# Values estimated by a neural network for materials that may not exist

K on Ba's site in BaS in Fm-3m was studied in an ML model of the study of a defect (r2SCAN, against HSE06's band edges, with one trapped carrier's self-interaction removed) (remark: further charges may be stable), where its energy of formation of the defect with the Fermi energy at the gap centre, in the growth limit that favours it equals -0.10 eV.
An O self-interstitial (O_i) in C15H18NOP in P2_1, no. 4 (in the growth that favours it most) was studied in ML-r2SCAN with HSE06 band edges (remark: further charges may be stable), where its ΔHf (EF = E_VBM + Eg/2) equals 2.13 eV.
An Al-on-Sn substitution (AlSn) in magnesium indium tin phosphide MgIn3SnP5 in C222_1, no. 20 (in the growth that favours it most) was studied in ML-r2SCAN with HSE06 band edges (remark: further charges may be stable), where its ΔHf (EF = E_VBM + Eg/2) equals 0.30 eV.
A H-on-O substitution (HO) in yttrium tantalum oxide YTaO4 in P2/c, no. 13 (in the growth that favours it most) was studied in ML-r2SCAN with HSE06 band edges (remark: further charges may be stable), where its ΔHf (EF = E_VBM + Eg/2) equals 0.11 eV.
Ge on Sb's site in GaSb in P63mc (in the growth that favours it most) was studied in ML-r2SCAN+rVV10 with HSE06 band edges (remark: further charges may be stable), where its ΔHf (EF = E_VBM + Eg/2) equals -0.12 eV.
C on Sb's site in Ga3AlSb4 in P-43m (in the growth that favours it most) was studied in ML-r2SCAN+rVV10 with HSE06 band edges (remark: further charges may be stable), where its ΔHf (EF = E_VBM + Eg/2) equals 2.03 eV.
A Sb-on-Te substitution (Sb_Te) in BaV2TeO8 in P2_1/c, no. 14 (in the growth that favours it most) was studied in ML-r2SCAN with HSE06 band edges (remark: further charges may be stable), where its ΔHf (EF = E_VBM + Eg/2) equals 0.76 eV.
Within an ML model of the study of a defect (r2SCAN, against HSE06's band edges), interstitial O in LiTaO3 in R-3 (remark: further charges may be stable) is found to have an energy of formation of the defect with the Fermi energy at the gap centre, in the growth limit that favours it of 2.32 eV.
Within ML-r2SCAN+rVV10 with HSE06 band edges, Se on the Bi site (SeBi) in bismuth indium selenide BiInSe3 in Pnma, no. 62 (in the growth that favours it most) (remark: further charges may be stable) is found to have a ΔHf (EF = E_VBM + Eg/2) of 0.89 eV.
Within ML-r2SCAN with HSE06 band edges, Ir on Bi's site in BiAlIr2Se6 in P21/m (in the growth that favours it most) (remark: further charges may be stable) is found to have a ΔHf (EF = E_VBM + Eg/2) of 1.70 eV.
Within ML-r2SCAN with HSE06 band edges, Tb vacancy in TbSF in P4/nmm (in the growth that favours it most) (remark: further charges may be stable) is found to have a ΔHf (EF = E_VBM + Eg/2) of 2.74 eV.
Within ML-r2SCAN with HSE06 band edges, Zr on Ca's site in Ca5CdO6 in C2/m (in the growth that favours it most) (remark: further charges may be stable) is found to have a ΔHf (EF = E_VBM + Eg/2) of 0.24 eV.